Values estimated by a neural network for materials that may not exist

Formula; Symmetry; System; Functional; Remark; Result
monolayer BiOCl on Pt(100); -; -; ML-r2SCAN+rVV10; -; unrelaxed work of separation 0.65 J/m²
amorphous hafnium aluminum oxynitride (Hf0.62Al0.38O0.724N0.724); -; -; ML-DFT (r2SCAN); a learned potential made the glass; static dielectric constant 19.1
rhombohedral AlCaO6PbTa; R3, No. 146; calcium monovacancy (V_{Ca}), optimal growth conditions for forming the defect; ML-r2SCAN with HSE06 band edges; further charges may be stable; formation energy with Fermi level in mid gap -0.24 eV
hexagonal N2SSbTi4; P-6m2, No. 187; -; ML-DFT (r2SCAN); -; shear modulus 85 GPa
monoclinic C11H16N2O4S; P21, No. 4; sulfur antisite on the nitrogen site (S_{N}); ML-hybrid DFT (HSE06); further charges may be stable; transition level above valence band (+1/0) 1.94 eV
monoclinic Cr3CuO4S13Sm3; C2/c, No. 15; -; ML-hybrid DFT (HSE06); -; electronic permittivity 6.52
amorphous Bi65La22Si13 oxide; -; -; ML-r2SCAN+rVV10; a learned potential made the glass; density 7.30 g/cm³
In3Si–SiO2 interface; -; -; ML-DFT (r2SCAN); a learned potential made the glass; unrelaxed work of separation 0.15 J/m²